Estimates for ideal, clean interfaces

a SrPd5(10-10)/TaRu(101) stack was studied in ML-predicted r2SCAN+rVV10, where its W_sep equals 4.5 J m-2.

Within ML-predicted r2SCAN+rVV10, the NiAl(110)–TeO2(101) interface (remark: this method failed a lab check: a work of adhesion's change between two substrates) is found to have a W_sep of 0.9 J m-2.

Zn(0001) on NiGe(011) (MnP structure) was studied in ML-predicted r2SCAN+rVV10 (remark: this method has passed no lab check, and failed one on pairs that react), where its W_sep equals 1.6 J m-2.

Within ML-predicted r2SCAN+rVV10, a SrPd5(10-10)/SnTe(100) stack (remark: this method failed a lab check: work of separation) is found to have a W_sep of 2.4 J m-2.

a Sc2S3(001)/Sr2SnS4(100) stack was studied in ML-predicted r2SCAN+rVV10, where its W_sep equals 0.8 J m-2.

a WP2(111)/CoPt(100) stack was studied in ML-predicted r2SCAN+rVV10, where its W_sep equals 3.5 J m-2.

an Au(111)/CrI3(0001) stack was studied in ML-predicted r2SCAN+rVV10 (remark: this method failed a lab check: work of separation), where its W_sep equals 0.5 J m-2.

an IrGe4(10-11)/NdMg2(100) stack was studied in ML-predicted r2SCAN+rVV10, where its W_sep equals 2.5 J m-2.

Within ML-predicted r2SCAN+rVV10, P63/mmc La(0001) on P6/mmm ZrB2(10-11) is found to have a W_sep of 2.8 J m-2.

Within ML-predicted r2SCAN+rVV10, Fm-3m MnSe(100) on Cmcm CaSO4(001) is found to have a W_sep of 0.4 J m-2.

a PrH2(110)/InPO4(001) stack was studied in ML-predicted r2SCAN+rVV10 (remark: this method failed a lab check: work of separation), where its W_sep equals 2 J m-2.

a NbB2(10-11)/In(110) stack was studied in ML-predicted r2SCAN+rVV10, where its W_sep equals 1.6 J m-2.

Within ML-predicted r2SCAN+rVV10, a TaTe4(100)/V3B4(001) stack is found to have a W_sep of 2.2 J m-2.

Within ML-predicted r2SCAN+rVV10, a Pd3Sn(111)/TlBr(110) stack (remark: this method failed a lab check: work of separation) is found to have a W_sep of 0.8 J m-2.

Within ML-predicted r2SCAN+rVV10, a CuS2(110)/Co2FeAl(110) stack is found to have a W_sep of 2.8 J m-2.

a PdHg(110)/Au(100) stack was studied in ML-predicted r2SCAN+rVV10, where its W_sep equals 2.2 J m-2.